Output of a DFT surrogate for possibly hypothetical materials (not simulated directly).

ML-HSE06 with spin–orbit coupling gives the InP$_{0.875}$As$_{0.125}$–In$_{0.9375}$Al$_{0.0625}$As$_{0.75}$Sb$_{0.25}$ heterointerface on a (001) In$_{0.0625}$Al$_{0.9375}$Sb substrate (remark: this method failed a lab check) a conduction band offset ΔE$_{c}$ (positive if lower in InAs$_{0.125}$P$_{0.875}$) of -0.24 eV.

ML-HSE06 hybrid DFT predicts that monoclinic Ir(SO$_{4}$)F in No. 15 has an electronic part of the relative permittivity (ε$_{el}$) of 3.31.

ML-r2SCAN meta-GGA predicts that a neutral Sc monovacancy in orthorhombic ScTi$_{3}$N in No. 31 (scandium chemical potential at its upper limit) has an E$_{f}$ of 3.02 eV.

ML-r2SCAN+rVV10 predicts that Fr6Mg2CdS6 in Ima2 has a G of 9.0 GPa.

ML-DFT (PBEsol) predicts that the (001) surface of triclinic ordered In$_{0.5}$Ga$_{1.5}$Si in No. 2 has a WF of 4.21 eV.

ML-r2SCAN meta-GGA predicts that tetragonal La$_{5}$Pt$_{2}$Zn in No. 140 has an E$_{f}$ of -0.74 eV per atom.

ML-r2SCAN meta-GGA predicts that Ta4IrPd4Pt in P42nm has an estimated bandgap energy of 0.00 eV.

ML-r2SCAN meta-GGA predicts that monoclinic Ba$_{6}$Ge$_{4}$BRuO$_{17}$ in No. 14 has an average LTC at 300 K excluding isotope scattering, from r2SCAN Boltzmann transport calculations of 1.28 W m⁻¹ K⁻¹.

ML-r2SCAN+rVV10 gives P63/mmc C(0001) on Pnma ZrPtGe(001) (remark: this method failed a lab check) an ideal work of separation (W$_{sep}$) of 0.51 J m⁻².

ML-r2SCAN meta-GGA predicts that the (100) surface of triclinic La$_{4}$CuNi$_{4}$Ge$_{7}$ in No. 1 has a surface formation energy of 1.17 J m⁻².

ML-HSE06 with spin–orbit coupling predicts that the In$_{0.1875}$Al$_{0.125}$Ga$_{0.6875}$P–In$_{0.125}$Ga$_{0.875}$As$_{0.6875}$P$_{0.3125}$ heterointerface on a (001) GaP substrate (remark: this method failed a lab check) has a conduction band offset ΔE$_{c}$ (positive if lower in In$_{0.1875}$Al$_{0.125}$Ga$_{0.6875}$P) of 0.01 eV.

ML-r2SCAN meta-GGA gives the (112) surface of GeF4 in I41/amd (from the bulk band edges) an IP of 11.15 eV.